Predictions of a model fitted to DFT for known or invented materials (not first-principles results)

orthorhombic NiPtO3 (Pna2_1, orthorhombic) by ML-r2SCAN+U -> B0 209 GPa
orthorhombic YF3(010)/tetragonal MnF2(100) heterointerface by ML-r2SCAN+rVV10 with HSE06 band edges -> valence band offset ΔEv (positive if lower in MnF2) -3.44 eV
monolayer TiS3 on TaSe2 by ML-r2SCAN+rVV10 -> unrelaxed W_sep 0.29 J/m²
amorphous As8Se74Te18 by ML-r2SCAN+rVV10 (remark: a learned potential made the glass) -> tensile modulus 13.8 GPa
NiBi2 on ZnO(000-1) by ML-r²SCAN -> energy per unit interface area 0.89 J/m²
tetragonal Pd2FeAl3 (113) surface (P4/mmm, tetragonal) by ML-r²SCAN -> E_ads(H) from r2SCAN -0.52 eV
tetragonal IrSn2 (110) surface (I4/mcm, tetragonal) by ML-RPBE -> DFT-RPBE adsorption energy E_ads of H -0.25 eV
tetragonal CsI2 (001) surface (I4/mmm, tetragonal) by an ML model of the study of adsorption in HSE06 (starting from r2SCAN+rVV10's structures) -> E_ads of CO (HSE06) -0.05 eV
Mg3Si on a-Al2O3, with 2 O/nm² at the interface by ML-r²SCAN (remark: a learned potential made the glass) -> rigid work of separation 2.50 J/m²
SrZrGeO5 (C2/c) by ML-r²SCAN -> me* 0.54 m_e
Eu7Sc20TiBi2Te26 (R-3m) by ML-r2SCAN+rVV10 -> B0 57 GPa
Nb2WMo2 (Cmcm) by ML-GGA-PBEsol -> bulk resistivity at room temperature 5.1 micro-ohm cm
Cu3Ag3Nb2Se8 (R3m), temperature: 300 by ML-r²SCAN -> isotopically pure average lattice thermal conductivity at 300 K (r2SCAN, BTE) 1.46 W/(m·K)
Zr(0001)/monolayer HfS2 junction by ML-r2SCAN+rVV10 -> unrelaxed W_sep 2.89 J/m²
K2BeSnTe4 (Pccn) by ML-r²SCAN -> ΔEf -0.74 eV atom⁻¹
Cu2Au3Zn (Cmmm) by ML-r²SCAN -> ΔEf -0.10 eV atom⁻¹
ZrAg/ZnO(0001) contact by ML-r²SCAN -> energy per unit interface area -3.28 J/m²
NbPd5 (Cmmm) by ML-r²SCAN -> B0 200 GPa
Sr18.1Si12.3Al8.2Sc2.5O58.8 glass by ML-r²SCAN (remark: a learned potential made the glass) -> predicted bandgap with tail states 4.15 eV
hexagonal YHf4B6P2 (P-6m2, hexagonal) by ML-r²SCAN -> modulus of rigidity 173 GPa
monoclinic ZrFe2P12 (110) surface (C2/c, monoclinic) by ML-r2SCAN+rVV10 -> γ_surf 1.57 J/m²
CuTi3Sn2(PO4)6 (P1) by ML-HSE -> predicted bandgap energy 2.99 eV
crystalline TcMoC2 on a-HfSiO4, with 7 O/nm² at the interface by ML-r²SCAN (remark: a learned potential made the glass) -> rigid work of separation 1.39 J/m²
hexagonal GaH (P6_3mc, hexagonal), migration of the Ga vacancy, ion charge: 3, path: the easiest by ML-r2SCAN on a learned potential's paths -> E_mig 0.59 eV
monolayer MoSi2N4 on Td-MoTe2 by ML-r2SCAN+rVV10 -> unrelaxed W_sep 0.27 J/m²
Ti3Ag (Pm-3n), (111) surface by an ML model of the study of adsorption in HSE06 (starting from r2SCAN+rVV10's structures) -> HSE06-calculated oxygen adsorption energy ΔE_O -3.40 eV
interface between a-Ti0.7La0.3O1.85 and monolayer WSe2 by ML-r2SCAN with hybrid band edges (remark: a learned potential made the glass; this method failed a lab check) -> electron tunneling barrier 0.79 eV
rhombohedral SrNbAgRh2F14 (11-20) surface (R-3m, rhombohedral), from the bulk band edges by ML-HSE -> E_vac − E_VBM 8.45 eV
ScPd/AlGaAs2(001) contact by ML-r²SCAN -> energy per unit interface area 0.12 J/m²
TiB3Ru5Rh9 (P4mm) by ML-r²SCAN -> predicted bandgap energy 0.00 eV
fcc Ag(100)/rhombohedral NaErS2(0001) by ML-r2SCAN+rVV10 (remark: this method failed a lab check) -> work of separation 0.42 J/m²
YRh5 on H-terminated diamond(111) by ML-r2SCAN with HSE06 band edges (remark: this method failed a lab check) -> Schottky barrier height for electrons 3.71 eV